Machine-learning estimates, not calculations

{"compound": "Cmcm YGe(001) on Pnma LaAsTe(001)", "method": "ML-estimated r2SCAN+rVV10", "remark": "this method failed a lab check: work of separation", "ideal work of separation [J m-2]": 1.12}
{"compound": "hexagonal NbN(10-12)/cubic InSb(100)", "method": "ML-estimated r2SCAN+rVV10", "remark": "this method failed a lab check: work of separation", "ideal work of separation [J m-2]": 2.41}
{"compound": "orthorhombic ZrGe₂(010)/tetragonal WO₃(001)", "method": "ML-estimated r2SCAN+rVV10", "remark": "this method failed a lab check: work of separation", "ideal work of separation [J m-2]": 1.76}
{"compound": "hexagonal Mg(0001)/cubic Nb₃Ge(111)", "method": "ML-estimated r2SCAN+rVV10", "ideal work of separation [J m-2]": 2.09}
{"compound": "rhombohedral KYS₂(10-14)/cubic ZnGa₂O₄(100)", "method": "ML-estimated r2SCAN+rVV10", "ideal work of separation [J m-2]": 1.25}
{"compound": "cubic LaH₂(111)/fcc Au(111)", "method": "ML-estimated r2SCAN+rVV10", "ideal work of separation [J m-2]": 2.28}
{"compound": "Immm V3B4(001) on Pbcn FeAl3Si2(100)", "method": "ML-estimated r2SCAN+rVV10", "ideal work of separation [J m-2]": 3.56}
{"compound": "cubic RbBr(110)/rhombohedral KErTe₂(10-14)", "method": "ML-estimated r2SCAN+rVV10", "ideal work of separation [J m-2]": 0.32}
{"compound": "Fm-3m TiN(100) on P4/mmm MnPt(110)", "method": "ML-estimated r2SCAN+rVV10", "ideal work of separation [J m-2]": 1.94}
{"compound": "γ′-Cu₃Al(100)/tetragonal VNi₃(112)", "method": "ML-estimated r2SCAN+rVV10", "ideal work of separation [J m-2]": 4.51}
{"compound": "tetragonal NbP(001)/perovskite KMgH₃(110)", "method": "ML-estimated r2SCAN+rVV10", "remark": "this method failed a lab check: work of separation", "ideal work of separation [J m-2]": 2.17}
{"compound": "tetragonal HgCdTe₂(100) [zincblende (110)]/antifluorite K₂S(110)", "method": "ML-estimated r2SCAN+rVV10", "ideal work of separation [J m-2]": 0.39}
{"compound": "rhombohedral Ni₃S₂(01-12)/orthorhombic Cr₃C₂(101)", "method": "ML-estimated r2SCAN+rVV10", "ideal work of separation [J m-2]": 3.43}
{"compound": "tetragonal CoGa₃(001)/cubic SrHg(100)", "method": "ML-estimated r2SCAN+rVV10", "ideal work of separation [J m-2]": 2.07}
{"compound": "P42/mnm SnO2(110) on Pm-3m Ca3PN(110)", "method": "ML-estimated r2SCAN+rVV10", "ideal work of separation [J m-2]": 1.55}
{"compound": "P6/mmm LaZn5(0001) on P63/mmc NbSe2(0001)", "method": "ML-estimated r2SCAN+rVV10", "ideal work of separation [J m-2]": 1.36}